Machine-learning estimates, not calculations

crystal; method; remark; result
Hf5Al3N (0001) [P63/mcm] on a Ta2C (0001) [P-3m1] substrate; surrogate r²SCAN+rVV10; -; separation work 4.74 J/m²
Zr5Te4 (110) [I4/m] on a TiSi2 (111) [Fddd] substrate; surrogate r²SCAN+rVV10; -; separation work 1.13 J/m²
TbHg (111) [Pm-3m] on a Co (111) [Fm-3m] substrate; surrogate r²SCAN+rVV10; -; separation work 3.11 J/m²
Os(0001) on YF3(010) (β-YF3 structure); surrogate r²SCAN+rVV10; this method failed a lab check: a work of adhesion's change between two substrates; ideal work of separation (W_sep) 0.44 J/m²